# Machine-learning estimates for known or invented materials (not simulated directly)

crystal	space group	theory	result
Ba2MgRhO6	C2, no. 5	ML-r2SCAN shifted to the HSE06 gap	Δn(589 nm) 0.5
Ca12Ti3Al4Ag9	Cmc21, no. 36	ML-r2SCAN	elastic stiffness C33 66 GPa
Mg4HgCu	P6222, no. 180	ML-r2SCAN	average sound speed v_avg 2.5 km s⁻¹
FrNdTe2	R-3m, no. 166	ML-r2SCAN+rVV10	m* of holes parallel to the (001) plane 0.4 m₀
In2FeCu4Pt3	P-6m2, no. 187	ML-r2SCAN	transverse acoustic velocity 1.8 km s⁻¹
BaSnSe3O3	P21	ML-r2SCAN+rVV10 and r2SCAN	electron Fröhlich parameter αe 2.7
InB2I2Cl5	I41/a	ML-r2SCAN shifted to the HSE06 gap+SOC	ideal solar conversion efficiency of a 0.5 micron thick PV cell without phonon-assisted absorption 0 %
ScRh3Pt2	P6/mmm, no. 191	ML-r2SCAN	Ranganathan–Ostoja-Starzewski anisotropy index 0.20
CsAl2CuTe2Se2	P1, no. 1	ML-r2SCAN	max. atomic moment 0.31 μB
La2O2(CrO4)	C2/c, no. 15	ML-r2SCAN	⟨ωph⟩ 350 1/cm
BaCu2Sb4	Fddd	ML-r2SCAN+rVV10	ε″ (interband, 1.5 eV) 23
Rb5Al2Cr3Te10	R3m, no. 160	ML-r2SCAN+rVV10	CB1–CB2 separation within the CBM spin channel 0.1 eV